Estimated by a model fitted to DFT

At the ML-r2SCAN+rVV10 level, tetragonal niobium arsenide (103) on top of cubic silver bromide (110) (remark: this method failed a lab check: work of separation) shows an interface separation energy of 0.85 J/m2.

According to ML-r2SCAN+rVV10, D019 trititanium aluminide (101̄0) on top of delafossite PtCoO₂(0001) has an interface separation energy of 6.99 J/m2.

At the ML-r2SCAN+rVV10 level, Fm-3m ThO2(110) on P-3m1 CaI2(0001) shows an interface separation energy of 0.35 J/m2.

At the ML-r2SCAN+rVV10 level, Ibam V6Si5(011) on R-3m Sb(0001) shows an interface separation energy of 1.5 J/m2.

According to ML-r2SCAN+rVV10, the tantalum(110)/indium oxide (112̄0) (corundum type) interface (remark: this method failed a lab check: a work of adhesion's change between two substrates) has a work of interfacial separation per unit area of 3.81 J/m2.

According to ML-r2SCAN+rVV10, hexagonal dihafnium sulfide (101̄0) on top of hexagonal InGaO₃(0001) (remark: this method failed a lab check: work of separation) has an interface separation energy of 2.68 J/m2.

According to ML-r2SCAN+rVV10, hexagonal tungsten carbide (101̄1) on top of rhombohedral Sb₂TeSe₂(0001) (remark: this method failed a lab check: work of separation) has an interface separation energy of 1.54 J/m2.

According to ML-r2SCAN+rVV10, tetragonal tantalum dioxide (101) on top of tetragonal tin dioxide (101) (remark: this method failed a lab check: work of separation) has an interface separation energy of 3.81 J/m2.

According to ML-r2SCAN+rVV10, B1 magnesium oxide (100) on top of cubic potassium zinc fluoride (110) has an interface separation energy of 0.65 J/m2.

According to ML-r2SCAN+rVV10, the palladium(111)/spinel-structured magnesium gallate (001) interface (remark: this method failed a lab check: a work of adhesion's change between two substrates) has a work of interfacial separation per unit area of 1.15 J/m2.

At the ML-r2SCAN+rVV10 level, the titanium aluminide (101)/B-terminated aluminium diboride-structured scandium diboride (0001) interface (remark: this method has passed no lab check, and failed one on pairs that react) shows a work of interfacial separation per unit area of 5.6 J/m2.

At the ML-r2SCAN+rVV10 level, hexagonal holmium(101̄0) on top of cubic tetrairon nitride (110) shows an interface separation energy of 3.46 J/m2.

According to ML-r2SCAN+rVV10, orthorhombic Pd₃Te₂(010) on top of tetragonal Hf₂Ge(112) has an interface separation energy of 3.39 J/m2.

At the ML-r2SCAN+rVV10 level, CsCl-type TiRe(111) on top of rhombohedral boron subphosphide (0001) (remark: this method failed a lab check: work of separation) shows an interface separation energy of 4.2 J/m2.

According to ML-r2SCAN+rVV10, the platinum(001)/V-terminated cubic perovskite-structured SrVO₃(001) interface (remark: this method has passed no lab check, and failed one on pairs that react) has a work of interfacial separation per unit area of 1.67 J/m2.

At the ML-r2SCAN+rVV10 level, Pnma SrNbO3(010) on P-43m Cu3NbSe4(100) (remark: this method failed a lab check: work of separation) shows an interface separation energy of 1.54 J/m2.